A machine-learned model estimated all of the following values to approximate the stated functional; they are not calculations or measurements. Some random noise has been added.

The value we adopt for the ML-predicted HSE06 binding energy (separated minus paired, all defects neutral) of one Ni atom in an interstitial position next to Re substituting for Si in SiC (P63mc) is about 2.8 eV.
The relaxed separation work that ML-predicted r2SCAN+rVV10 assigns to the Au(111)/rock salt-type TiN(001) stack with 1 ML of Mn between the layers (remark: this method has passed no lab check, and failed one on pairs that react) is about 3.7 J/m2.
Checked the ML-predicted r2SCAN work of separation for a layer of CuZn(110) on a substrate of wurtzite-type GaN(10-10) with O at a coverage of 0.25 ML sandwiched between them (remark: not checked against measurements) and got 1.46 J/m2.
Note that the ML-predicted HSE06 interstitial-to-cluster binding energy for Ti at an interstitial site trapped by the vacancy-centred Zn2V cluster in silicon (remark: all defects neutral) is 2.3 eV.
[ML-predicted r2SCAN] The segregation energy for Ta at an interstitial site at the interface of NbAl3 on Si(001) (remark: an idealized interface) is about -2.6 eV.
[ML-predicted HSE06] The defect-pair binding energy (all species neutral, positive for attraction) for Ni at a site normally held by Ge paired with the Ru_Si substitutional defect at nearest-neighbour distance in SiGe, ordered as zinc blende (the real alloy is random) is 0.5 eV.
The ML-predicted HSE06 value of the total cluster binding energy for the dopant-decorated vacancy Sb2InV in germanium (remark: all defects neutral) is about 4.0 eV.
The table lists the ML-predicted r2SCAN film-substrate work of separation (including relaxation, with the impurity remaining on the surface where it is more stable) for an interface holding S at 1.17 monolayer coverage between K(110) and rock salt-type TaN(110) (remark: not checked against measurements) as 1.6 J/m2.
Going by ML-predicted r2SCAN, the segregation energy (final minus initial energy as the dopant leaves the semiconductor interior for the best interface site) for the Cl_i defect at the interface that Si(001) forms with V3Ge (remark: an idealized interface) should be -0.5 eV.
Going by ML-predicted r2SCAN, the segregation energy (energy change on moving the dopant from inside the semiconductor to its most stable interface site) for substitutional P at the interface of Ta2B on Si(001) (remark: an idealized interface) should be about -0.5 eV.
We consider SiGe, ordered as zinc blende (the real alloy is random) containing the La-on-Ge substitution and the C interstitial as nearest neighbours (remark: all defects neutral), for which the ML-predicted HSE06 binding energy is 2.22 eV.
Property: neutral complex binding energy; system: a single Ge vacancy directly beside a single Re atom replacing Si in SiGe; ML-predicted HSE06 value: 2.6 eV.
The film-substrate work of separation (including relaxation, with the impurity remaining on the surface where it is more stable) obtained with ML-predicted r2SCAN+rVV10 for the TiAl(101)/Ti2N(101) (anti-rutile structure) stack with 6.2 H atoms per square nanometre between the layers (remark: this method has passed no lab check, and failed one on pairs that react) is 2.53 J/m2.
If you need the relaxed work of separation (impurity left on the energetically preferred surface) for Tl(0001)/MoB2(01-12) (rhombohedral MoB2 structure) with 13.9 atoms/nm² of Cl between film and substrate (remark: this method has passed no lab check, and failed one on pairs that react), ML-predicted r2SCAN+rVV10 gives about 2.3 J/m².
